Estimates from a network trained on simulations for possibly hypothetical materials:

ML-r2SCAN+rVV10 gives amorphous Si0.53Al0.27B0.2O1.765 (remark: a learned potential made the glass) a volumetric mass density of 2.28 g/cm³.

ML-PBEsol + SOC predicts that tetragonal Pt7SnSb2 in I4/mmm has an electron-phonon resistivity at 300 K of 20.2 μΩ-cm.

ML-HSE06 + SOC gives the junction between In0.25Ga0.75As0.1875Sb0.8125 and Al0.875Ga0.125As0.0625Sb0.9375 on Al0.875Ga0.125Sb(001) (remark: this method failed a lab check) a conduction band offset Ec(Al0.875Ga0.125As0.0625Sb0.9375) − Ec(In0.25Ga0.75As0.1875Sb0.8125) of 0.81 eV.

ML-r²SCAN predicts that the (0001) surface of Sc2Te3 in R-3c has an ionization potential of 5.91 eV.